formula	space group	system	theory	remark	result
La₄ZnGaO	#63	-	ML-DFT-HSE06	-	estimated energy band gap 0.00 eV
amorphous Sb23Ga18P11Se48	-	-	ML-r²SCAN+rVV10	a learned potential made the glass	Young modulus 28.6 GPa
K₃NaCaW₃O₁₂	#206	-	ML-DFT-r2SCAN	-	G 17.9 GPa
Ba₂CaAl₂As₄	#12	substitutional Mn impurity at the Al site	ML-r²SCAN+rVV10 with HSE06 band edges	further charges may be stable	(0/-1) thermodynamic transition level above the valence band edge 0.22 eV
Ba2GeSe2S2	P21/m	at 300 K	ML-r²SCAN+rVV10	-	isotopically pure lattice thermal conductivity 1.06 W m⁻¹ K⁻¹
ordered W₀.₂₅Mo₀.₇₅N	#36	-	ML-DFT-r2SCAN	-	intrinsic resistivity at 300 K 29.2 μΩ cm
CaGa₂O(BO₃)₂	#167	diffusion of interstitial Ca, ion charge: 2, path: the easiest	ML-r²SCAN on a learned potential's paths	-	migration energy ΔEm 0.81 eV
V₆CrIr(1 1 4) surface	#139	-	ML-DFT-r2SCAN	-	surface energy per unit area 2.98 J m⁻²
AlSi₃Au₂S₃N₃	#2	substitutional Co impurity at the Au site	ML-DFT-HSE06	further charges may be stable	(0/-1) thermodynamic transition level above the valence band edge 2.02 eV
C₃₂H₂₆O₆	#2	-	ML-DFT-r2SCAN	-	static dielectric constant 4.05
R-3m KLuS2(10-11) on P21/c TaON(100)	-	-	ML-r²SCAN+rVV10	this method failed a lab check	ideal work of separation 0.71 J m⁻²
junction between In₀.₂₅Ga₀.₇₅Sb and InP, coherently strained to (001)-oriented GaSb	-	-	ML-HSE06 + SOC	this method failed a lab check	conduction-band edge of InP above that of In₀.₂₅Ga₀.₇₅Sb -0.33 eV
Cs4Rb7H3Au8	P1	-	ML-r²SCAN0	without LO-TO splitting	highest optical phonon frequency at Γ 920 cm⁻¹
Sr₂GaTaO₆	#87	pair of Ga_Sr and Sr_Ga antisite defects, charge: 0	ML-DFT-r2SCAN	-	formation energy of a pair of neighbouring anti-site defects 4.89 eV
PbF₃(1 0 1̄) surface	#15	from the bulk band edges	ML-DFT-HSE06	-	IP 9.11 eV
LiLuNiSn(0 1 0) surface	#36	-	ML-DFT-r2SCAN	-	surface energy per unit area 1.10 J m⁻²